Estimated by a model fitted to DFT

Q: What does ML-r2SCAN give for Mg migration by the vacancy mechanism in SiC (space group P63mc) (4H, on C's site, paired with a vacancy of C, charge -1)?
A: The activation energy for migration is 4.63 eV.